Estimates for ideal, clean interfaces

orthorhombic ZrGe2(021) on hexagonal Hf5Ge3(10-10) | ML-r2SCAN+rVV10 | ideal work of separation (W_sep): 3.18 J/m^2
P63/mmc Pt2Si3(0001) on P41212 SiO2(001) | ML-r2SCAN+rVV10 (remark: this method failed a lab check: work of separation) | ideal work of separation (W_sep): 2.03 J/m^2
hexagonal Ti3Al(10-10) on cubic NiSi2(110) | ML-r2SCAN+rVV10 | ideal work of separation (W_sep): 3.42 J/m^2
orthorhombic TiGe2(111) on hexagonal Ti2AlC(0001) | ML-r2SCAN+rVV10 | ideal work of separation (W_sep): 3.78 J/m^2
P63/mmc Os(0001) on P42/mnm Ti2N(210) | ML-r2SCAN+rVV10 | ideal work of separation (W_sep): 4.81 J/m^2
Fm-3m CaF2(110) on I4/m Ga2Te5(101) | ML-r2SCAN+rVV10 | ideal work of separation (W_sep): 0.52 J/m^2
C2/c ZnSiO3(100) on P63mc BeO(10-10) | ML-r2SCAN+rVV10 | ideal work of separation (W_sep): 1.21 J/m^2
tetragonal MnAl(001) on trigonal MgBr2(0001) | ML-r2SCAN+rVV10 (remark: this method failed a lab check: work of separation) | ideal work of separation (W_sep): 0.31 J/m^2
cubic HoHg(110) on hexagonal TaB2(10-12) | ML-r2SCAN+rVV10 | ideal work of separation (W_sep): 3.13 J/m^2
orthorhombic CaAg(010) on hexagonal YB2(11-20) | ML-r2SCAN+rVV10 | ideal work of separation (W_sep): 1.6 J/m^2
tetragonal NbBO4(100) on cubic Li2O(111) | ML-r2SCAN+rVV10 | ideal work of separation (W_sep): 1.32 J/m^2
cubic CuS2(100) on cubic Pd(110) | ML-r2SCAN+rVV10 | ideal work of separation (W_sep): 2.18 J/m^2
cubic Au(111) on tetragonal PtS(101) | ML-r2SCAN+rVV10 (remark: this method failed a lab check: work of separation) | ideal work of separation (W_sep): 1.49 J/m^2
Ca(111) deposited on In2O3(0001) (corundum type) | ML-r2SCAN+rVV10 (remark: this method failed a lab check: a work of adhesion's change between two substrates) | separation work: 3.03 J/m^2
cubic ScPt(111) on cubic Li2O(111) | ML-r2SCAN+rVV10 (remark: this method failed a lab check: work of separation) | ideal work of separation (W_sep): 1.14 J/m^2
cubic ScB12(110) on tetragonal V8N(100) | ML-r2SCAN+rVV10 | ideal work of separation (W_sep): 6.04 J/m^2